Estimated by a model fitted to DFT

Within ML-estimated r2SCAN, vacancy-assisted diffusion of substitutional Ta on Ga sites in β-Ga2O3 (q=-1) is found to have a migration barrier of 2.75 eV. W on Hf's site next to interstitial Na in monoclinic HfO2 (P21/c) was studied in surrogate HSE06 (remark: shallow levels aren't counted), where its E(+1/0) - E_VBM equals 4.52 eV. Cu on Al's site next to Mg on Al's site in α-Al2O3 (R-3c) was studied in ML-HSE06, where its pairing energy (Cu_Al^-1 + Mg_Al^-1 → (Cu_Al–Mg_Al)^-2, positive if bound) equals -0.26 eV. Within ML-predicted HSE06, the (N_i–Cu_i) defect complex in 4H-SiC (No. 186) (remark: shallow levels aren't counted) is found to have an E(+1/0) - E_VBM of 1.13 eV. Within ML-estimated HSE06, P on O's site next to interstitial F in α-quartz SiO2 (P3221) (remark: shallow levels aren't counted) is found to have an E_CBM - E(+2/+1) of 6.63 eV. Vacancy-assisted diffusion of substitutional As on Ga sites in wurtzite GaN (q=-1) was studied in ML-r2SCAN, where its migration barrier equals 3.06 eV. The (F_i–Fe_Zr) defect complex in monoclinic ZrO2 was studied in ML-predicted HSE06, where its pairing energy (Fermi energy at the conduction band edge, positive if bound) equals -0.14 eV. Within ML-predicted HSE06, the (Si_Hf–K_Hf) defect complex in HfZrO4 (No. 7) (an ordered alloy) (remark: shallow levels aren't counted) is found to have an E(-1/-3) - E_VBM of 2.03 eV.